Machine-learning estimates, not calculations

Task: estimate the ML-predicted r2SCAN+rVV10 result for the hexagonal Re (0001)/orthorhombic SrGa2Te4 (010) interface (remark: this method failed a lab check: work of separation).
Answer: work of separation 1 J/m²

Q: What does ML-predicted r2SCAN+rVV10 give for the orthorhombic SrH2 (100)/orthorhombic TlI (010) interface?
A: The work of separation is 0.4 J/m².

Task: estimate the ML-predicted r2SCAN+rVV10 result for the rhombohedral ZnSnO3 (11-20)/orthorhombic Sb2S3 (100) interface.
Answer: work of separation 0.5 J/m²

Task: estimate the ML-predicted r2SCAN+rVV10 result for the interface between Be (0001) and Nb2C (0001) (remark: this method has passed no lab check, and failed one on pairs that react).
Answer: work of separation 4.5 J/m²

Task: estimate the ML-predicted r2SCAN+rVV10 result for the L12 NbRh3 (110)/cubic PbTiO3 (100) interface (remark: this method failed a lab check: work of separation).
Answer: work of separation 2.5 J/m²

Task: estimate the ML-predicted r2SCAN+rVV10 result for the orthorhombic CaAg (010)/hexagonal Ti2InN (0001) interface.
Answer: work of separation 2.1 J/m²

Q: What does ML-predicted r2SCAN+rVV10 give for the η′-Cu6Sn5 (100)/AlB2-type YSi2 (11-20) interface?
A: The work of separation is 1.4 J/m².

Q: What does ML-predicted r2SCAN+rVV10 give for the rhombohedral Bi (0001)/tetragonal PdSe (100) interface (remark: this method failed a lab check: work of separation)?
A: The work of separation is 0.8 J/m².